Machine-learning estimates, not calculations

We ran ML-estimated r2SCAN+rVV10 on B-terminated TaB2(0001) with a Pb(001) overlayer (remark: this method has passed no lab check, and failed one on pairs that react) and found that its work of separation is 1.29 J/m².